Estimates, from a fitted model

Each compound, then its ML-estimated band gap [eV]
cerium tungsten oxide Ce<sub>3</sub>WO<sub>7</sub> 1.96
Sn3SO6 3.07
SnH<sub>5</sub>CI<sub>1.64</sub>Br<sub>1.36</sub>N<sub>2</sub> 1.86
Hf0.96Mn0.04O2 4.76
rubidium nickel iodide RbNiI<sub>3</sub> 1.48
YNb(ZnO3)2 3.68
rubidium vanadium oxide Rb<sub>2</sub>V<sub>6</sub>O<sub>6</sub> 0.42
Li<sub>2</sub>SO<sub>3</sub> 6.81
ZnFe2BaS4 0.98
Mo0.96W0.04Te2 0.89
Pr4Ge4P27 0.94
EuCdSiS4 (Ama2) 2.65
CoGe2(ON)2 2.77
zinc molybdenum sulfide Zn<sub>0.99</sub>Mo<sub>0.01</sub>S 3.63
Sr2CoNa2(SeO)2 1.94
manganese lead selenide Mn<sub>0.04</sub>Pb<sub>0.96</sub>Se 0.28
Ru(TeO<sub>4</sub>)<sub>2</sub> 1.65
sodium lutetium molybdenum oxide Na<sub>3</sub>LuMo<sub>3</sub>O<sub>12</sub> 3.71
Sr2Ni0.39Zn0.61TeO6 3.89
Mg2Sc2ZnGeS8 2.62
cadmium beryllium gallium sulfide Cd<sub>0.1</sub>Be<sub>0.9</sub>Ga<sub>2</sub>S<sub>4</sub> 3.81
ZnGa<sub>1.6</sub>Sc<sub>2.4</sub>Sb<sub>4</sub>Te 0.52
CdTe0.4Se0.6 1.42
Ba<sub>3</sub>Ta<sub>2</sub>ZnCo<sub>2</sub>O<sub>11</sub> 2.76
LaTlS2 2.46
Li0.11Zn0.89Ge1.1Ga0.9N3 (P63mc) 3.11
Sr2.7Ba0.3Ga2As4 1.06
Cs<sub>7</sub>Dy<sub>3</sub>S<sub>17</sub>Zn<sub>9</sub> 3.34
Ca<sub>10</sub>Si<sub>16</sub>(B<sub>2</sub>O<sub>17</sub>)<sub>3</sub> 7.82
DyMn2Sb2 0.37
P<sub>2</sub>S<sub>3</sub> (P2<sub>1</sub>/c) 3.13
Co<sub>4</sub>Sb<sub>2</sub>O<sub>11</sub> 1.57